Formula & Space group & Functional & Electrical resistivity at 300 K [μΩ-cm] \\
\hline
tetragonal Sc10Al5Ga2Sn3C5 & P4/nmm & ML-PBEsol & 33.6 \\
tetragonal ScPdAl3 & I4mm & ML-r2SCAN & 16.7 \\